| crystal | symmetry | case | theory | E_vac − E_VBM [eV] |
|---|---|---|---|---|
| MnCl4 | P2/c | (010) face, from the bulk band edges | ML-r²SCAN+rVV10 | 7.86 |
| Ca2NH | R-3m | (10-14) surface, from the bulk band edges | ML-HSE06 | 3.70 |
| Al2Ca2Ge2Te | R-3m | (10-17) face, from the bulk band edges | ML-HSE06 | 3.72 |
| ZnSiTeO6 | P-31c | (2-1-12) face, from the bulk band edges | ML-HSE06 | 9.32 |